{"formula": "AgCd2GaS4", "sg": "I-42m", "xc": "ML-r²SCAN+rVV10", "isochoric specific heat at 298 K [J/(g K)]": 0.345}
{"formula": "Sr8Zn7CdS16", "sg": "Cmmm", "case": "300 K", "xc": "ML-r²SCAN", "four phonon percent of heat carrying phonons scattering": 12.3}
{"formula": "Co3PdTe4", "sg": "P-43m", "xc": "ML-r²SCAN+rVV10", "Poisson ratio": 0.298}
{"formula": "ScOs(SiO4)3", "sg": "Ima2", "xc": "ML-r²SCAN", "distance to the next conduction band of its spin [eV]": 0.02}
{"formula": "Mg6V2Zn6Ga9", "sg": "C2/c", "xc": "ML-r²SCAN", "sunlight absorbed by an opaque piece [%]": 34.4}
{"formula": "MgGe3Te4", "sg": "Pmn21", "xc": "ML-r²SCAN+rVV10", "estimated gap slope with log volume [eV]": 3.55}
{"formula": "Li3Ga2CoW3", "sg": "P4/mmm", "xc": "ML-r²SCAN", "states at Fermi level [per eV per atom]": 0.387}
{"formula": "La2Fe2Co5Ni5B8", "sg": "Cm", "xc": "ML-r²SCAN", "reflectance (633 nm) [%]": 54.9}